To the reader: each result here is what a machine-learned model estimates the named functional would give, not a calculation or measurement. Some random noise has been added.

Checked the surrogate HSE06 hybrid DFT binding energy (energy cost of separating the pair) for neutral defects for a defect pair of an As substitutional on O and a Hf substitutional on Zr in zirconium silicate (I4₁/amd) and got -0.3 eV.
The surrogate HSE06 hybrid DFT functional places the binding energy of the complex for neutral pair from neutral constituents (positive if bound) for C-site N complexed with Si-site Hf in 4H-carborundum at about 1.39 eV.
This section concerns a vacancy of B next to Sb on B's site in h-BN (P63/mmc), whose binding energy Eb for neutral defects (positive = bound) in surrogate HSE06 hybrid DFT is 6.3 eV.
The surrogate HSE06 hybrid DFT value of the binding energy (positive if they attract) (between neutral defects) for the Fe_Zn-Si_Se associate in cubic zinc monoselenide is about 3.0 eV.
Checked the surrogate HSE06 hybrid DFT E$_{bind}$ (isolated defects minus complex) for neutral pair from neutral constituents for the As-vacancy pair (AsHf–VO) in ordered Hf$_{0.5}$Zr$_{0.5}$O$_2$ (#7, compositionally ordered alloy) and got 2.0 eV.
The E_bind for neutral pair from neutral constituents (energy cost of separating the pair) obtained with surrogate HSE06 hybrid DFT for Al at an interstitial site paired with Fe at an interstitial site in hafnon (HfSiO4) is -0.3 eV.
What does surrogate HSE06 hybrid DFT give for the binding energy (positive if they attract) (between neutral defects) of Hf at an interstitial site complexed with an O self-interstitial in tetragonal SrTiO₃? 4.0 eV.
For a pair made of N on the P site and Ni on the Ga site (NP–NiGa) in zinc-blende gallium(III) phosphide, the binding energy for neutral pair from neutral constituents (positive means attraction) at the surrogate HSE06 hybrid DFT level of theory is about 0.16 eV.
The binding energy for neutral defects (positive means attraction) for Y on Zn's site next to interstitial Cr in zinc-blende ZnS (F-43m), according to surrogate HSE06 hybrid DFT, is 0.5 eV.
In the case of a defect pair of a N substitutional on O and interstitial Cu in cubic yttria, the binding energy (positive if bound) for neutral defects from surrogate HSE06 hybrid DFT is 4.65 eV.
For a system consisting of interstitial Mn next to interstitial Pt in zinc-blende CdTe (F-43m), the surrogate HSE06 hybrid DFT Eb (energy released on pairing) for neutral defects is 1.68 eV.
Turning to Sb on a lattice site adjacent to a N interstitial in cubic diamond (C), the surrogate HSE06 hybrid DFT binding energy (positive if they attract) (between neutral defects) amounts to 4.1 eV.
For the E_bind (neutral pair from neutral constituents, positive = bound) of substitutional As on the Ti site complexed with substitutional Te on the O site (As_Ti–Te_O) in rutile (titanium(IV) oxide), surrogate HSE06 hybrid DFT yields -0.24 eV.
Density functional theory with surrogate HSE06 hybrid DFT puts the E$_{bind}$ for neutral defects (isolated defects minus complex) for the arsenic-vacancy pair (As$_\text{N}$–V$_\text{B}$) in BN (No. 216) at 6.76 eV.
The entry for the Nb(i)–Nb(i) pair in ceria (CeO2) (Fm-3m) records the surrogate HSE06 hybrid DFT E_bind for neutral defects (positive means attraction) as 0.7 eV.
[surrogate HSE06 hybrid DFT] The E_bind for neutral pair from neutral constituents (positive means attraction) for the complex formed by antimony incorporated on the germanium sublattice and interstitial sulfur in rutile GeO₂ (P4₂/mnm, no. 136) is 1.4 eV.
For the association energy (positive means attraction) for neutral pair from neutral constituents for a germanium–silicon defect pair (Ge_Zn–Si_Te) in ZnTe, the surrogate HSE06 hybrid DFT value is about 2.99 eV.
